{"formula": "RuY/alumina interface", "xc": "ML-DFT (r2SCAN)", "remark": "a learned potential made the glass; this method failed a lab check", "effective work function [eV]": 3.37}
{"formula": "HgGeO3", "sg": "P-1", "case": "(1 0 -1) slab", "xc": "an ML model of the study of adsorption in HSE06 (starting from r²SCAN's structures)", "adsorption energy of O by HSE06 [eV]": 4.06}
{"formula": "pentavanadium trisilicide (100) (I4/mcm)/zirconium nitride (100) (Fm-3m)", "xc": "ML-r²SCAN+rVV10", "remark": "this method failed a lab check", "work of separation [J/m²]": 3.05}
{"formula": "NbPtP", "sg": "P-62m", "case": "(Nb_Pt + Pt_Nb) defect complex, charge: 0", "xc": "ML-DFT (r2SCAN)", "energy to exchange two nearby atoms [eV]": 2.29}
{"formula": "scandium trialuminide (110) (Pm-3m)/lutetium oxide (110) (Ia-3)", "xc": "ML-r²SCAN+rVV10", "remark": "this method failed a lab check", "work of separation [J/m²]": 1.72}
{"formula": "Mn3Fe3Ga2", "sg": "P-6m2", "case": "(11-20) slab", "xc": "ML-DFT (r2SCAN)", "surface energy [J/m2]": 1.70}
{"formula": "monolayer MoSi2N4 on Td-MoTe2", "xc": "ML-r²SCAN+rVV10 with HSE06 band edges", "remark": "this method failed a lab check", "electron barrier [eV]": 1.03}
{"formula": "GaP/In0.25Al0.75As0.1875P0.8125 on GaP(001)", "xc": "ML-HSE06 + spin-orbit coupling", "remark": "this method failed a lab check", "hole barrier from the first layer into the second [eV]": 0.14}
{"formula": "interface of indium arsenide with cadmium sulfide (substrate: AlAs0.375Sb0.625(001))", "xc": "ML-HSE06 + spin-orbit coupling", "remark": "this method failed a lab check", "hole barrier from the first layer into the second [eV]": 1.34}
{"formula": "CaZnMn3Ge5O15", "sg": "P-1", "xc": "ML-r²SCAN+U", "shear modulus [GPa]": 47.8}
{"formula": "KCu2SiSe4", "sg": "I-42m", "xc": "ML-r²SCAN+rVV10", "plasma frequency [eV]": 1.97}
{"formula": "LaNiCu2Al4", "sg": "R-3m", "case": "(0001) surface", "xc": "an ML model of the study of adsorption in HSE06+D4 (starting from r²SCAN's structures)", "adsorption energy of OH by HSE06+D4 [eV]": -2.20}